Within ML-DFT-r2SCAN, (Be,Ta)Ox-inserted amorphous SiO2/HfO2 (inserted cations: 50% Be, 50% Ta) (remark: a learned potential made the glass; this method failed a lab check; the HfO2 is largely crystalline) is found to have a shift in threshold voltage of 0.017 V.
a RuSb2(110)/Bi2Te2Se(0001) heterostructure was studied in ML-r2SCAN+rVV10 with HSE06 band edges, where its VBO (film − the substrate) equals 0.28 eV.
A Fr vacancy defect in orthorhombic F6 Fr1 In1 Mg1 (Imma) was studied in ML-DD-RSH-CAM (remark: further charges may be stable), where its (0/−) acceptor level above the valence band equals 3.54 eV.
a-Al-W-O (cation ratio Al:W = 64:36) was studied in ML-DFT-r2SCAN (remark: a learned potential made the glass), where its static k value equals 8.5.
the β-Al0.25In0.25Ga1.5O3–β-(In0.125Ga0.875)2O3 heterointerface on β-Al0.5In0.25Ga1.25O3(−201) was studied in an ML model of a dielectric-dependent hybrid+SOC (remark: this method failed a lab check), where its CBO (second layer − the first layer) equals -0.14 eV.
Within ML-HSE06+SOC, the ZnSe–In0.9375Al0.0625As0.4375P0.5625 heterointerface on Zn0.375Cd0.625Se(001) (remark: this method failed a lab check) is found to have a CBO (second layer − the first layer) of -0.40 eV.
Within ML-DFT-r2SCAN, orthorhombic Al4 K1 Na1 O7 (P212121) (evaluated at temperature T = 300 K) is found to have an isotopically pure lattice thermal conductivity of 2.37 W/mK.
Within ML-r2SCAN+rVV10, amorphous Na oxynitride with 50% N (remark: a learned potential made the glass) is found to have a formation energy per atom of -0.79 eV per atom.
rhombohedral Cu1 F6 Fe1 (R-3) (evaluated at temperature T = 300 K) was studied in ML-r2SCAN+U, where its isotopically pure lattice thermal conductivity equals 10.0 W/mK.
Within ML-r2SCAN+rVV10, tetragonal As2 Ir2 Mn1 (P4/nmm) is found to have a ΔHf of -0.23 eV per atom.
Within ML-r2SCAN+rVV10, single-layer HfSe2 contacted by IrTe2 is found to have an ideal work of separation (unrelaxed) of 0.28 J/m².
amorphous Zr63Bi37 oxide was studied in ML-r2SCAN+rVV10 (remark: a learned potential made the glass), where its density equals 6.73 g/cm3.
HfTiO3 (P-1) was studied in ML-r2SCAN+U, where its ΔHf equals -3.33 eV per atom.
Within ML-HSE06 with spin-orbit coupling where it matters, over all directions, tetragonal As2 Ca4 O1 (I-42d) is found to have a CBM effective mass of 0.59 m₀.
The (001) facet of tetragonal Ga1 Ni2 Pt3 (P4/mmm) was studied in ML-DFT-r2SCAN, where its surface formation energy equals 1.80 J/m².
the KTaO3–NaTaO3 heterointerface on YAl0.25Lu0.75O3(001) was studied in an ML model of a dielectric-dependent hybrid+SOC (remark: this method failed a lab check), where its CBO (second layer − the first layer) equals 0.36 eV.